Task: estimate the ML-HSE06 with spin–orbit coupling result for an In0.1875Al0.25Ga0.5625As0.375P0.625/AlSb0.4375As0.5625 heterostructure grown on InAs0.6875P0.3125(001) (remark: this method failed a lab check).
Answer: hole barrier from In0.1875Al0.25Ga0.5625As0.375P0.625 into AlAs0.5625Sb0.4375 0.02 eV

Q: What does ML-HSE06 with spin–orbit coupling give for a Ga0.125In0.875As/Ga0.8125In0.1875As heterostructure grown on GaAs0.8125Sb0.1875(001) (remark: this method failed a lab check)?
A: The hole barrier from In0.875Ga0.125As into In0.1875Ga0.8125As is 0.22 eV.